Throughout this document, values are a machine-learned model's estimates of what the named functional would produce, not calculations or measurements. Some random noise has been added.

Here the pair stabilization energy (energy saved by combining two neutral defects into a neutral complex) for bulk 2H-WSe2 containing the Se vacancy and an interstitial Co atom as nearest neighbours is given by ML-HSE06 as about 2.1 eV.
Note on Ti(0001) bonded to Sr-ended SrHfO3(010) (orthorhombic perovskite structure) with 6.0 atoms/nm² of Ti in between (remark: this method failed a lab check: a work of adhesion's change between two substrates): relaxed film-substrate work of separation with ML-r2SCAN+rVV10 is 1.90 J/m2.
Next is Sc at an interstitial site in the first coordination shell of the N_i defect in BN (P63/mmc), where ML-HSE06 puts the defect-pair binding energy (all species neutral, positive for attraction) at 4.51 eV.
Note that the ML-r2SCAN segregation energy (dopant energy at the best interface site minus that inside the semiconductor) for VIr3 on Ge(001) with the Se_Ge substitutional defect at the interface (remark: an idealized interface) is -1.77 eV.
